Estimated by a model fitted to DFT

Within ML-r²SCAN+rVV10, a Fe3Si(110) [Fm-3m]/Ir3Si(110) [I4/mcm] stack is found to have an interface separation energy of 5.1 J/m2.
Pm-3m CoAl(110) on F-43m YNiBi(110) was studied in ML-r²SCAN+rVV10 (remark: this method failed a lab check: work of separation), where its interface separation energy equals 2.35 J/m2.
Within ML-r²SCAN+rVV10, Ti(0001) on Ti-ended Ti2AlC(0001) (211 MAX structure) (remark: this method has passed no lab check, and failed one on pairs that react) is found to have a work of interfacial separation per unit area of 4.25 J/m2.
a Li3Sb(110) [Fm-3m]/Ca2PI(10-14) [R-3m] stack was studied in ML-r²SCAN+rVV10, where its interface separation energy equals 0.75 J/m2.